Estimates, from a fitted model

For each compound: ML-estimated volume per atom [Å³]; ML-estimated highest phonon frequency [cm⁻¹]
Br3H4O11Yb, 12.93 1886
Ag4F2RuN6O13, 13.18 1467
Zn₆Ca₁₁Sb₁₂, 27.8 222
Bi₅Li₈K₃O₁₃, 15.17 723
C₂O₂BrF, 16.05 2002
ReH6RuN3O4, 10.51 2956
CaNaP3O9, 12.75 1246
CrLiAs₂O₇, 11.61 972